ML estimates (not simulated directly)

Rb2FeSbTe2S3 [P31c, trigonal] | ML-r2SCAN and r2SCAN+rVV10 | high-frequency dielectric constant ε_∞ 6.85
Sr3Ca3In2As6 [Pnma] | ML-hybrid DFT (HSE06) | high-frequency dielectric constant ε_∞ 9.0